Machine-learning estimates, not calculations

Formula & Symmetry & Case & Functional & Remark & Result \\
\hline
β-Ga2O3 & - & Mn_Ga–V_Ga complex carrying total charge -2 & surrogate r2SCAN & - & migration barrier 2.36 eV \\
carbon & Fd$\bar{3}$m & vanadium in an interstitial position paired with substitutional gallium & estimated hybrid DFT (HSE06) & shallow levels aren't counted & transition level above valence band (+2/+1) 0.09 eV \\
CdTe & F-43m & N interstitial with charge 0, zinc-blende & ML-predicted r2SCAN & - & migration barrier 0.81 eV \\
m-HfO2 & - & complex of the O interstitial and the Mg-on-Hf substitution at nearest-neighbour separation & ML-HSE06 & shallow levels aren't counted & transition level above valence band (+1/0) 0.83 eV \\
zinc-blende GaAs & - & Ge on Ga's site next to Te on As's site & ML-predicted HSE06 & shallow levels aren't counted & CBM-referenced depth of ε(+2/0) 0.19 eV \\
monoclinic ZrO2 & - & complex of P at an O site and P substituting for Zr & surrogate HSE06 & shallow levels aren't counted & transition level above valence band (+4/0) 2.53 eV \\
bulk 2H-WS2 & - & nearest-neighbor pair of Si on the W site and Cu on the W site & surrogate HSE06 & - & fixed-charge binding energy (q = -1) 0.53 eV \\
θ-Al2O3 & - & Nb on the Al site paired with a Al vacancy [-1] & surrogate HSE06 & - & migration barrier 2.82 eV \\
Ru & - & Ru-site Cu with an adjacent Ru vacancy, hcp & estimated r2SCAN & - & activation energy for migration 2.08 eV \\
Si & Fd-3m & migration of interstitial Ti, diamond-cubic, charge +2 & estimated r2SCAN & - & diffusion barrier 1.52 eV \\
hafnon, HfSiO4 & - & nearest-neighbor pair of W on the Si site and substitutional Sb on the Si sublattice & ML-HSE06 & shallow levels aren't counted & position of the +1/-1 level above the VBM 4.62 eV \\
4H-SiC & - & B_C-Pt_Si pair & ML-HSE06 & shallow levels aren't counted & ε(0/-1) above the valence band maximum 1.4 eV \\